ML-r2SCAN+rVV10 with HSE06 band edges gives an orthorhombic Nb2C (100)/rhombohedral Tl2O (0001) Schottky contact, fit 2 (remark: this method failed a lab check) a Schottky barrier Φn of -0.19 eV.

ML-HSE06+SOC gives AlAs0.875P0.125/GaAs on AlP0.5625Sb0.4375(001) (remark: this method failed a lab check) a ΔEv (AlAs0.875P0.125 relative to GaAs) of -0.62 eV.

ML-r2SCAN+rVV10 gives Ti (0001) bonded to NiGe (111) (remark: this method failed a lab check) an ideal work of separation (W_sep) of 4.04 J/m2.

ML-r2SCAN+rVV10 predicts that ordered Se2.5Te0.5Pt2 (space group I-4m2) has a predicted energy band gap of 0.00 eV.

ML-B3LYP predicts that Na2AlInPbO6 (space group P1) has a static dielectric constant κ of 11.6.

ML-r2SCAN+rVV10 gives Y (0001)/single-layer GaS an unrelaxed work of separation W_sep of 5.50 J/m2.

ML-r2SCAN+rVV10 predicts that tetragonal SnO (001)/cubic Ta (110) (remark: this method failed a lab check) has a separation work of 1.81 J/m2.

an ML model of a dielectric-dependent hybrid+SOC predicts that β-In0.25Ga1.75O3/β-Al1.25In0.5Ga0.25O3 on β-Al1.25Ga0.75O3(010) (remark: this method failed a lab check) has a ΔEc (β-Al1.25In0.5Ga0.25O3 relative to β-In0.25Ga1.75O3) of 0.63 eV.

ML-r2SCAN predicts that Ni6Zn5Si (space group Immm) has a predicted energy band gap of 0.00 eV.

ML-HSE06+SOC gives the Hg0.375Zn0.625Se–InAs0.25P0.75 heterointerface (substrate: InP(001)) (remark: this method failed a lab check) a ΔEv (Hg0.375Zn0.625Se relative to InAs0.25P0.75) of -0.20 eV.

ML-HSE06 predicts that Mg3Fe2F11 (space group C2/c) has a predicted energy band gap of 1.65 eV.

ML-r2SCAN+rVV10 gives Tl(0001) on YSi(111) (CrB structure) (remark: this method failed a lab check) an ideal work of separation (W_sep) of 1.14 J/m2.

ML-r2SCAN gives an AgSc electrode on a-ZrO2 (remark: a learned potential made the glass; this method failed a lab check) an effective gate work function φm,eff of 3.59 eV.

ML-r2SCAN with hybrid band edges predicts that a-Si0.9Al0.1O1.95 in contact with AlGaAs2 (remark: a learned potential made the glass; this method failed a lab check) has a conduction band offset (Si0.9Al0.1O1.95 relative to AlGaAs2) of 2.91 eV.

ML-r2SCAN predicts that Sc4GaSbN (space group Cmcm) has a predicted energy band gap of 0.00 eV.

ML-r2SCAN+rVV10 with HSE06 band edges gives a Se monovacancy (V_Se) in Sb2Te2Se (space group Pnma) (optimal growth conditions for forming the defect) (remark: further charges may be stable) a formation energy (EF = Eg/2) of 0.92 eV.